Machine-learning estimates, not calculations

TlAgTe(001) on SrMg2Bi2(10-11) was studied in ML-estimated r2SCAN+rVV10, where its ideal work of separation equals 0.7 J/m2.
Im-3m Cr(100) on Fm-3m Al(111) was studied in ML-estimated r2SCAN+rVV10, where its ideal work of separation equals 3.2 J/m2.
PtSi(011) on Pb(100) was studied in ML-estimated r2SCAN+rVV10, where its ideal work of separation equals 1.3 J/m2.
Within ML-estimated r2SCAN+rVV10, PtSe2(0001) on CuPN2(110) (remark: this method failed a lab check: work of separation) is found to have an ideal work of separation of 0.6 J/m2.
Within ML-estimated r2SCAN+rVV10, ZrTe(10-11) on HfB12(110) is found to have an ideal work of separation of 3.5 J/m2.
In(110) on cubic C(111) was studied in ML-estimated r2SCAN+rVV10 (remark: this method failed a lab check: work of separation), where its ideal work of separation equals 3 J/m2.
TiSe2(0001) on TiSi2(001) [Fddd] was studied in ML-estimated r2SCAN+rVV10, where its ideal work of separation equals 1 J/m2.
Within ML-estimated r2SCAN+rVV10, Pnma Cr3C2(100) on P63/mmc Ta2GaC(0001) is found to have an ideal work of separation of 5.4 J/m2.
Within ML-estimated r2SCAN+rVV10, Fd-3m LaNi2(100) on Pm-3m VTc(111) is found to have an ideal work of separation of 3.7 J/m2.
P6/mmm SrAg5(0001) on Amm2 BaTiO3(010) was studied in ML-estimated r2SCAN+rVV10 (remark: this method failed a lab check: work of separation), where its ideal work of separation equals 1.1 J/m2.
Sr(10-10) on rhombohedral Al2O3(0001) was studied in ML-estimated r2SCAN+rVV10 (remark: this method failed a lab check: work of separation), where its ideal work of separation equals 1.9 J/m2.
BaZnF4(010) on SrSnO3(001) was studied in ML-estimated r2SCAN+rVV10, where its ideal work of separation equals 1 J/m2.
Within ML-estimated r2SCAN+rVV10, FeNi3(110) on V2AlC(0001) is found to have an ideal work of separation of 5.4 J/m2.
NdGaO3(001) on ZnPtF6(01-12) was studied in ML-estimated r2SCAN+rVV10, where its ideal work of separation equals 1.4 J/m2.
Cmcm CrB(111) on P-3m1 CaZn2P2(0001) was studied in ML-estimated r2SCAN+rVV10 (remark: this method failed a lab check: work of separation), where its ideal work of separation equals 1.6 J/m2.
F-43m YNiSb(100) on Pm-3m RbCaF3(100) was studied in ML-estimated r2SCAN+rVV10, where its ideal work of separation equals 0.9 J/m2.